At the ML-r2SCAN+rVV10 level, 1L-PbI<sub>2</sub> contacted by Ti<sub>3</sub>C<sub>2</sub>Cl<sub>2</sub> shows a unrelaxed work of separation of 0.19 J/m².
At the ML-r2SCAN+rVV10 with HSE06 band edges level, tetragonal Ca<sub>4</sub>As<sub>2</sub>O(001) on palmierite-type Ba<sub>3</sub>V<sub>2</sub>O<sub>8</sub>(0001) shows a valence offset (film less substrate) of 4.18 eV.
At the ML-r2SCAN with HSE06 band edges level, TiFe on AlN(000-1) (remark: this method failed a lab check) shows an electron barrier of 2.31 eV.
According to ML-r2SCAN with HSE06 band edges, Pd<sub>2</sub>B on c-BN(001) (remark: this method failed a lab check) has an electron barrier of 2.98 eV.
According to ML-r2SCAN+rVV10, the (10-1) face of Co<sub>2</sub>O<sub>4</sub>Tl (No. 10) has a surface energy of 0.86 J/m².
According to ML-r2SCAN meta-GGA, Ni2Si on AlP(001) has an interface energy of 1.44 J/m².
At the ML-HSE06 + spin-orbit coupling level, the AlGaP (37.5% Al)–GaP heterointerface (substrate: GaAs(001)) (remark: this method failed a lab check) shows a hole barrier from the first layer into the second of -0.23 eV.
According to ML-r2SCAN+rVV10 with HSE06 band edges, monolayer MoS2 on CoSi2(111) (remark: this method failed a lab check) has an electron barrier of 0.98 eV.